Q: What does ML-r2SCAN give for CuLa<sub>3</sub>Rh<sub>3</sub> (space group Imm2)?
A: The colour CIELAB (L*) is 78.

Q: What does ML-r2SCAN give for YAgTi (space group Imm2)?
A: The colour CIELAB (L*) is 79.

Q: What does ML-r2SCAN give for CLuSr<sub>5</sub> (space group P4/mmm)?
A: The colour CIELAB (L*) is 73.

Q: What does ML-r2SCAN give for AlLa<sub>2</sub>Rh<sub>2</sub> (space group Cmce)?
A: The colour CIELAB (L*) is 76.

Q: What does ML-r2SCAN give for Sr2Ta3Ni2Sn14Rh3 (space group Pnma)?
A: The colour CIELAB (L*) is 79.

Q: What does ML-r2SCAN give for Ga<sub>4</sub>InMg<sub>2</sub> (space group Imm2)?
A: The colour CIELAB (L*) is 89.

Q: What does ML-r2SCAN give for Sr2Pt3AuAs4 (space group P-4m2)?
A: The colour CIELAB (L*) is 73.

Task: estimate the ML-r²SCAN+rVV10 result for BaGe (space group P63/mmc).
Answer: colour CIELAB (L*) 69

Q: What does ML-r2SCAN give for AlAsGa<sub>6</sub> (space group I4/mmm)?
A: The colour CIELAB (L*) is 93.

Task: estimate the ML-r2SCAN result for Ga<sub>4</sub>MoRe<sub>5</sub> (space group C2/m).
Answer: colour CIELAB (L*) 79

Task: estimate the ML-r2SCAN result for Sc4CrTe2Bi (space group P2/m).
Answer: colour CIELAB (L*) 69

Q: What does ML-r2SCAN give for Ga<sub>12</sub>NiPt<sub>3</sub> (space group P4/mmm)?
A: The colour CIELAB (L*) is 85.

Q: What does ML-r2SCAN give for Ga<sub>6</sub>Mo<sub>9</sub>Sb<sub>2</sub>Ti (space group P1)?
A: The colour CIELAB (L*) is 77.

Task: estimate the ML-r²SCAN+rVV10 result for AgCuIn<sub>2</sub>Se<sub>4</sub> (space group C2).
Answer: colour CIELAB (L*) 59

Task: estimate the ML-r2SCAN result for Ce₂BiSi₃ (space group Fmmm, #69).
Answer: colour CIELAB (L*) 76

Q: What does ML-r2SCAN give for D022-Ni<sub>3</sub>Ti?
A: The colour CIELAB (L*) is 83.